Estimated by a model fitted to DFT

orthorhombic Ag$_3$AsS$_4$(110)/wurtz-stannite AgCd$_2$GaS$_4$(110) stack
functional: estimated r²SCAN+rVV10
work of separation: 0.7 J/m²

hexagonal close-packed Os(10$\bar{1}$1)/α-GaGeTe(0001) stack
functional: estimated r²SCAN+rVV10
remark: this method failed a lab check: work of separation
work of separation: 1.2 J/m²